compound & space group & functional & remark & result \\
\hline
SmTeSe$_2$ & P1, triclinic & ML-r2SCAN and r2SCAN+rVV10 & - & electronic permittivity 13.0 \\
glassy HfO$_2$-CaO (molar ratio 79:21) & - & ML-r2SCAN+rVV10 & a learned potential made the glass & formation energy -3.68 eV/atom \\
La2YGe2 & P4/mbm & ML-r²SCAN & - & formation energy -0.89 eV per atom \\
ScHfP$_2$ (01-15) & R-3m, rhombohedral & ML-r²SCAN & - & surface energy 1.24 J/m² \\
In in Au at 650 K & - & ML-r²SCAN & - & free energy of segregation to grain boundaries -0.25 eV \\
Sr3Pt2Bi4 & C2/m & ML-r²SCAN & - & bulk modulus 46.5 GPa \\
Sr7Dy14Ti7SiO44 & R-3 & ML-PBE0 & - & electronic permittivity 3.97 \\
AlGaSb (12.5% Al)/InAlP (68.75% In) heterojunction, strained to InP (001) & - & ML-HSE06 + spin-orbit coupling & this method failed a lab check & hole barrier from the first layer into the second 1.29 eV \\